Surrogate-model predictions

ML-predicted HSE06 run on Hf0.5Zr0.5O2 in hafnia's polar orthorhombic form, with Hf and Zr in alternate (001) planes, Sr atom occupying a Hf site beside a P atom occupying an O site (remark: shallow levels aren't counted) finished: +1/-1 transition level relative to the CBM (downward) = 2.71 eV
estimated HSE06 run on monoclinic HfO2, nearest-neighbour pair of the Re_Hf substitutional defect and the Li_i defect (remark: shallow levels aren't counted) finished: distance of the +1/0 level below the conduction band = 1.24 eV
ML-estimated HSE06 run on 4H-SiC, I substituting for C next to a S atom occupying a C site (remark: shallow levels aren't counted) finished: CBM-referenced depth of ε(+3/+2) = 1.25 eV